# Learned estimates of DFT results for possibly hypothetical materials (not calculations)

Compound	Symmetry	System	Functional	Remark	CBM depth below vacuum [eV]
Lu2GeO5	Pnma	(110) surface, from the bulk band edges	ML-DFT-r2SCAN	-	2.5
tetragonal CuMgO₂	P4/mmm, no. 123	(100) face, from the bulk band edges	ML-DFT-HSE06	-	3.5
orthorhombic GaO₅ScSi	Pnnm, no. 58	(101) face, from the bulk band edges	ML-DFT-r2SCAN	-	2.4
triclinic CuInS₅Zn₃	P1, no. 1	(02-1) face, from the bulk band edges	ML-DFT-HSE06	-	3.9
monoclinic Cu₂Li₂O₆S	C2/m, no. 12	(110) face, from the bulk band edges	ML-DFT-r2SCAN	-	4.2
Sc2ZnSe4	P2/m	(001) surface, from the bulk band edges	ML-r2SCAN+rVV10	-	4.6
triclinic ordered SbTeI₀.₂₅Cl₀.₇₅O₃	P1, no. 1	(10-2) face, from the bulk band edges	ML-r2SCAN+rVV10	-	3.7
monoclinic GdNbO₄ (gadolinium niobate)	P2/c, no. 13	(010) face, from the bulk band edges	ML-DFT-r2SCAN	-	3.8
triclinic Ca₂Co₃O₈	P-1, no. 2	(-111) face, from the bulk band edges	ML-r2SCAN+U	-	4.6
monoclinic Ba₃In₂N₄	P2₁/c, no. 14	(100) face, from the bulk band edges	ML-DFT-HSE06	-	1.1
monoclinic ordered AgInTe₀.₅Se₁.₅	C2, no. 5	(001) face, from the bulk band edges	ML-DFT-HSE06	-	4.9
tetragonal ordered Mg₀.₅Zn₀.₅SiP₂	I-4, no. 82	(110) face, from the bulk band edges	ML-DFT-r2SCAN	-	4.0
Ag2ZnSiS4	I-4	(110) surface, from the bulk band edges	ML-DFT-HSE06	-	3.9
monoclinic ZrF₄·3H₂O	P2₁/c, no. 14	(10-2) face, from the bulk band edges	ML-DFT-HSE06	-	1.8
Ca7GeN6	Pbcn	(211) surface, from the bulk band edges	ML-DFT-r2SCAN	-	0.5
orthorhombic La₂Te₃ (lanthanum sesquitelluride)	Pnma, no. 62	(001) face, from the bulk band edges	ML-DFT-HSE06	-	3.8
tetragonal O₄SnZr	I-4m2, no. 119	(101) face, from the bulk band edges	ML-DFT-HSE06	-	2.8
monoclinic PtP₂ (platinum diphosphide)	P2₁/c, no. 14	(10-1) face, from the bulk band edges	ML-DFT-HSE06	-	4.3
monoclinic PdSeO₄ (palladium selenate)	P2₁/m, no. 11	(10-1) face, from the bulk band edges	ML-DFT-r2SCAN	-	5.6
tetragonal As₂K₂Si	I-4, no. 82	(213) face, from the bulk band edges	ML-r2SCAN+rVV10	-	1.5
Mg4ScNbO8	P21/c	(001) surface, from the bulk band edges	ML-DFT-HSE06	-	2.0
In3TaTe4	I-43m	(310) surface, from the bulk band edges	ML-DFT-HSE06	-	3.5
orthorhombic NaOH (sodium hydroxide)	Cmc2₁, no. 36	(101) face, from the bulk band edges	ML-DFT-HSE06	-	0.1
trigonal AlGeHSr	P3m1, no. 156	(10-10) face, from the bulk band edges	ML-DFT-HSE06	-	2.5
rhombohedral Al₃P₅Sr₃	R-3c, no. 167	(0001) face, from the bulk band edges	ML-r2SCAN+rVV10	-	2.3
orthorhombic Ba₂HfMgTe₅	Cmc2₁, no. 36	(010) face, from the bulk band edges	ML-r2SCAN+rVV10	-	4.7
Sr6ThO8	Fm-3m	(100) surface, from the bulk band edges	ML-DFT-r2SCAN	-	0.2
monoclinic Ba₃P₄O₁₃ (barium tetraphosphate)	C2/c, no. 15	(110) face, from the bulk band edges	ML-DFT-HSE06	-	-0.1
H28C20BrNO4	I41md	(310) surface, from the bulk band edges	ML-DFT-r2SCAN	-	1.8
monoclinic Ca₂CrMnO₆	P2₁/c, no. 14	(10-1) face, from the bulk band edges	ML-r2SCAN+U	-	5.1
monoclinic Er₂Si₂O₇ (erbium disilicate)	C2/m, no. 12	(111) face, from the bulk band edges	ML-DFT-r2SCAN	4f levels left out	1.2
P2Te2Se	R-3m	(01-15) surface, from the bulk band edges	ML-DFT-HSE06	-	4.3